Estimated by a model fitted to DFT

Formula; Functional; Remark; Result
rhombohedral Ga2O3(01-12)/orthorhombic Sr2Ge(100) interface; ML-predicted r2SCAN+rVV10; -; interface separation energy 1.44 J m-2
tetragonal Pt2Si(101)/hexagonal NbB2(0001) interface; ML-predicted r2SCAN+rVV10; -; interface separation energy 4.2 J m-2
film of AgMg(110) on LaScO3(001); ML-predicted r2SCAN+rVV10; this method failed a lab check: a work of adhesion's change between two substrates; work of interfacial separation per unit area 1.33 J m-2
film of Sr(111) on polar orthorhombic hafnia-structured HfO2(100); ML-predicted r2SCAN+rVV10; this method failed a lab check: a work of adhesion's change between two substrates; work of interfacial separation per unit area 1.36 J m-2
film of Sn(100) on rutile-structured SiO2(100); ML-predicted r2SCAN+rVV10; this method failed a lab check: a work of adhesion's change between two substrates; work of interfacial separation per unit area 0.35 J m-2
F-43m GaSb(110) on P4mm PbTiO3(210); ML-predicted r2SCAN+rVV10; -; interface separation energy 0.8 J m-2
orthorhombic YSi(111)/hexagonal MnAs(10-10) interface; ML-predicted r2SCAN+rVV10; -; interface separation energy 1.71 J m-2
tetragonal BaNb4O6(001)/cubic HfC(100) interface; ML-predicted r2SCAN+rVV10; -; interface separation energy 1.22 J m-2
tetragonal MnPt(110)/hexagonal La(0001) interface; ML-predicted r2SCAN+rVV10; -; interface separation energy 3.07 J m-2
hexagonal NbGe2(0001)/orthorhombic ZrSi2(010) interface; ML-predicted r2SCAN+rVV10; -; interface separation energy 3.2 J m-2
tetragonal Sn(100)/cubic ScF3(110) interface; ML-predicted r2SCAN+rVV10; this method failed a lab check: work of separation; interface separation energy 0.24 J m-2
F-43m ErAuSn(110) on F-43m ScPtSb(110); ML-predicted r2SCAN+rVV10; -; interface separation energy 3.09 J m-2
cubic SrS(100)/orthorhombic Sr3As4(110) interface; ML-predicted r2SCAN+rVV10; -; interface separation energy 0.54 J m-2
hexagonal LaZn5(10-10)/orthorhombic Sr2Sn(001) interface; ML-predicted r2SCAN+rVV10; this method failed a lab check: work of separation; interface separation energy 1.52 J m-2
orthorhombic PtGe(001)/tetragonal Cu2CdSiTe4(103) interface; ML-predicted r2SCAN+rVV10; this method failed a lab check: work of separation; interface separation energy 1.06 J m-2
film of Pt3Sn(111) on MgWO4(010); ML-predicted r2SCAN+rVV10; this method failed a lab check: a work of adhesion's change between two substrates; work of interfacial separation per unit area 0.66 J m-2
hexagonal Nb5N6(10-10)/cubic HfMo2(100) interface; ML-predicted r2SCAN+rVV10; -; interface separation energy 4.8 J m-2
hexagonal NbAu2(10-10)/orthorhombic PtSi(101) interface; ML-predicted r2SCAN+rVV10; -; interface separation energy 3.75 J m-2
trigonal Ag2F(01-11)/orthorhombic Ba2In2O5(100) interface; ML-predicted r2SCAN+rVV10; this method failed a lab check: work of separation; interface separation energy 1.41 J m-2
R-3m Ba3As2O8(01-12) on Pnma LaGaO3(001); ML-predicted r2SCAN+rVV10; -; interface separation energy 1.1 J m-2
tetragonal ZnSnP2(110)/cubic Cu3TaSe4(110) interface; ML-predicted r2SCAN+rVV10; -; interface separation energy 0.84 J m-2
Cmcm V2B3(010) on Fm-3m Pt(100); ML-predicted r2SCAN+rVV10; -; interface separation energy 5.27 J m-2
orthorhombic Nb2C(100)/hexagonal Ti(10-11) interface; ML-predicted r2SCAN+rVV10; -; interface separation energy 4.37 J m-2
orthorhombic SrZnO2(001)/hexagonal K3As(0001) interface; ML-predicted r2SCAN+rVV10; -; interface separation energy 0.54 J m-2